Neural-network predictions

- In2O3(110) (bixbyite type) with a Sc(0001) overlayer: ML-r2SCAN+rVV10 with HSE06 band edges n-type SBH -0.58 eV
- rock salt-structured BaO(110) with a Pt(111) overlayer: ML-r2SCAN+rVV10 with HSE06 band edges n-type SBH 1.52 eV
- In2O3(01−12) (corundum type) with a Rh(111) overlayer: ML-r2SCAN+rVV10 with HSE06 band edges n-type SBH 0.12 eV
- rhombohedral trifluoride-structured AlF3(11−20) with an Au(001) overlayer: ML-r2SCAN+rVV10 with HSE06 band edges n-type SBH 1.99 eV
- wurtzite-structured BeO(10−10) with an Os(0001) overlayer: ML-r2SCAN+rVV10 with HSE06 band edges n-type SBH 5.64 eV
- Ga(010) on BeAl2O4(100) (olivine structure): ML-r2SCAN+rVV10 with HSE06 band edges n-type SBH 4.61 eV
- rock salt-structured KBr(001) with a Ba(110) overlayer: ML-r2SCAN+rVV10 with HSE06 band edges n-type SBH 0.51 eV
- Al-terminated γ-LiAlO2-structured LiAlO2(101) with an Al3Sc(111) overlayer: ML-r2SCAN+rVV10 with HSE06 band edges n-type SBH 2.50 eV
- rock salt-structured KBr(110) with a TiN(001) overlayer: ML-r2SCAN+rVV10 with HSE06 band edges n-type SBH 1.32 eV
- matlockite-structured LaOCl(001) with an Os(0001) overlayer: ML-r2SCAN+rVV10 with HSE06 band edges n-type SBH 2.03 eV
- Cu(111) on BaWO4(101) (scheelite structure): ML-r2SCAN+rVV10 with HSE06 band edges n-type SBH 2.95 eV
- rutile-structured MgF2(100) with a CuAu(101) overlayer: ML-r2SCAN+rVV10 with HSE06 band edges n-type SBH 2.98 eV
- Al3Sc(111) on Al2O3(11−20) (corundum structure): ML-r2SCAN+rVV10 with HSE06 band edges n-type SBH 2.88 eV
- Al2O3(11−20) (corundum type) with a Pd(111) overlayer: ML-r2SCAN+rVV10 with HSE06 band edges n-type SBH 3.81 eV
- antifluorite-structured Li2O(110) with a CuZn(110) overlayer: ML-r2SCAN+rVV10 with HSE06 band edges n-type SBH 3.58 eV
- Sn-terminated orthorhombic perovskite-structured SrSnO3(010) with a Mo(110) overlayer: ML-r2SCAN+rVV10 with HSE06 band edges n-type SBH 0.22 eV